Estimates for ideal, clean interfaces

ML-estimated r2SCAN+rVV10 run on I4/mmm TiAl3(001) on Pnma Ir2Si(100) finished: ideal work of separation = 5.5 J/m²
ML-estimated r2SCAN+rVV10 run on Pm-3m ScPt(111) with a P6/mmm LaZn5(0001) overlayer finished: ideal work of separation = 2.75 J/m²
ML-estimated r2SCAN+rVV10 run on I41md NbAs(103) with a Cmcm Pd3Te2(110) overlayer finished: ideal work of separation = 1.77 J/m²
ML-estimated r2SCAN+rVV10 run on Pm-3m SrHg(110) with a Fm-3m ZrC(100) overlayer finished: ideal work of separation = 1.5 J/m²
ML-estimated r2SCAN+rVV10 run on orthorhombic perovskite-type LaGaO3(120)/Nb(110) interface (remark: this method failed a lab check: a work of adhesion's change between two substrates) finished: ideal work of separation = 2.35 J/m²
ML-estimated r2SCAN+rVV10 run on Pm-3n Mo3Ge(111) on P-3m1 HfTe2(0001) finished: ideal work of separation = 1.53 J/m²
ML-estimated r2SCAN+rVV10 run on Pnma TiSi(110) on Pm-3m TlCl(100) (remark: this method failed a lab check: work of separation) finished: ideal work of separation = 0.77 J/m²
ML-estimated r2SCAN+rVV10 run on P-31c Ti6O(0001) with a Fd-3m LiGa(100) overlayer finished: ideal work of separation = 2.59 J/m²
ML-estimated r2SCAN+rVV10 run on Fd-3m C(100) on P63mc ZnS(0001)A [4H polytype] finished: ideal work of separation = 2.61 J/m²
ML-estimated r2SCAN+rVV10 run on I41/amd Sn(100) on C2/c Ba2ZnO3(010) (remark: this method failed a lab check: work of separation) finished: ideal work of separation = 0.48 J/m²
ML-estimated r2SCAN+rVV10 run on Fm-3m LiCl(100) with a Pnma Co2Si(100) overlayer (remark: this method failed a lab check: work of separation) finished: ideal work of separation = 0.98 J/m²
ML-estimated r2SCAN+rVV10 run on I41/amd Mo2N(001) on P4132 Mo3Al2C(100) finished: ideal work of separation = 4.44 J/m²
ML-estimated r2SCAN+rVV10 run on P-62m Pt2Ge(10-11) with a P63/mmc V2AlC(0001) overlayer finished: ideal work of separation = 4.77 J/m²
ML-estimated r2SCAN+rVV10 run on Fm-3m KI(100) with a Cmcm FeAl6(111) overlayer (remark: this method failed a lab check: work of separation) finished: ideal work of separation = 0.33 J/m²
ML-estimated r2SCAN+rVV10 run on Fm-3m Ag(110) with a P63/mmc Mg(10-10) overlayer finished: ideal work of separation = 1.78 J/m²
ML-estimated r2SCAN+rVV10 run on B-terminated aluminium diboride-type AlB2(0001)/RuAl(110) interface (remark: this method has passed no lab check, and failed one on pairs that react) finished: ideal work of separation = 4.13 J/m²
ML-estimated r2SCAN+rVV10 run on R-3m Bi2Te2Se(0001) on P42/mnm FeGa3(111) finished: ideal work of separation = 0.69 J/m²
ML-estimated r2SCAN+rVV10 run on Fm-3m NiSi2(111) on P41212 SiO2(101) (remark: this method failed a lab check: work of separation) finished: ideal work of separation = 2.15 J/m²
ML-estimated r2SCAN+rVV10 run on C2/m NiPS3(001) with a Pm-3m SrTl(111) overlayer (remark: this method failed a lab check: work of separation) finished: ideal work of separation = 1 J/m²
ML-estimated r2SCAN+rVV10 run on P6/mmm Li3N(11-20) on P3m1 CuScS2(11-20) finished: ideal work of separation = 1.95 J/m²
ML-estimated r2SCAN+rVV10 run on Fd-3m YRh2(110) on P-4m2 HgCdTe2(100) [zincblende (110)] (remark: this method failed a lab check: work of separation) finished: ideal work of separation = 2.05 J/m²
ML-estimated r2SCAN+rVV10 run on P63mc KSnAs(10-10) on P4/nmm LaOBr(001) finished: ideal work of separation = 0.33 J/m²
ML-estimated r2SCAN+rVV10 run on Sr-terminated orthorhombic perovskite-type SrSnO3(010)/Rh(001) interface (remark: this method failed a lab check: a work of adhesion's change between two substrates) finished: ideal work of separation = 1.23 J/m²
ML-estimated r2SCAN+rVV10 run on Cmcm TiSi2(010) on R-3m CaGa2As2(10-14) (remark: this method failed a lab check: work of separation) finished: ideal work of separation = 1.68 J/m²
ML-estimated r2SCAN+rVV10 run on rock salt-type TiN(001)/Sb(0001) interface (remark: this method has passed no lab check, and failed one on pairs that react) finished: ideal work of separation = 0.71 J/m²
ML-estimated r2SCAN+rVV10 run on I4/mmm In(001) with a P4132 Nb3Al2C(100) overlayer finished: ideal work of separation = 2.42 J/m²
ML-estimated r2SCAN+rVV10 run on Sn(100) on N-ended Ta2N(11−21) (ε-Fe2N structure) (remark: this method has passed no lab check, and failed one on pairs that react) finished: ideal work of separation = 1.09 J/m²
ML-estimated r2SCAN+rVV10 run on zircon-type HfSiO4(101)/K(110) interface (remark: this method failed a lab check: a work of adhesion's change between two substrates) finished: ideal work of separation = 0.92 J/m²
ML-estimated r2SCAN+rVV10 run on Sr-terminated cubic perovskite-type SrMoO3(001)/Rh(001) interface (remark: this method has passed no lab check, and failed one on pairs that react) finished: ideal work of separation = 1.66 J/m²
ML-estimated r2SCAN+rVV10 run on Fd-3m ZrW2(110) on P21/c Pt5Se4(001) finished: ideal work of separation = 3.19 J/m²
ML-estimated r2SCAN+rVV10 run on Pmmn RuB2(110) with a P-6m2 MoP(0001) overlayer finished: ideal work of separation = 5.29 J/m²
ML-estimated r2SCAN+rVV10 run on Cmmm Nb5B6(010) with a Cmmm Ta5B6(111) overlayer finished: ideal work of separation = 5.4 J/m²